| compound | space group | system | theory | E_f (close antisite pair) [eV] |
|---|---|---|---|---|
| Mg2Rh5NiB2 | P4/mbm | one nickel and one magnesium atom with their lattice sites swapped, charge: 0 | ML-DFT (r2SCAN) | 1.03 |